Estimated by a model fitted to DFT

At the ML-r2SCAN+rVV10 level, orthorhombic niobium monoboride (111) on a hexagonal ruthenium(10-10) substrate shows a work of separation of 5.5 J m-2.

According to ML-r2SCAN+rVV10, the platinum(001)–molybdenum monoboride (112) (α-MoB type) interface (remark: this method has passed no lab check, and failed one on pairs that react) has a work of separation of 4.6 J m-2.

According to ML-r2SCAN+rVV10, Pt3Sn(111) on Ca-ended CaTiO3(010) (orthorhombic perovskite structure) (remark: this method failed a lab check: a work of adhesion's change between two substrates) has a work of separation of 1 J m-2.

According to ML-r2SCAN+rVV10, rhombohedral nickel carbide (01-12) on a zircon-type calcium chromate (110) substrate (remark: this method failed a lab check: work of separation) has a work of separation of 1.3 J m-2.

At the ML-r2SCAN+rVV10 level, cubic Cu3Au(111) on a cubic iron(II,III) oxide (111) substrate shows a work of separation of 2.4 J m-2.

At the ML-r2SCAN+rVV10 level, hexagonal titanium(10-10) on a tetragonal CoGa3(100) substrate shows a work of separation of 3.9 J m-2.

According to ML-r2SCAN+rVV10, bcc molybdenum(110) on an orthorhombic Zr3AlN(021) substrate has a work of separation of 4.3 J m-2.

At the ML-r2SCAN+rVV10 level, cubic potassium hexachloroplatinate (100) on a P-AuBr(001) substrate shows a work of separation of 0.1 J m-2.